Estimates for ideal, clean interfaces

Q: What does ML-estimated r²SCAN+rVV10 give for tetragonal bismuth oxytelluride (103)/cubic cesium chloride (110)?
A: The interface separation energy is 0.36 J/m2.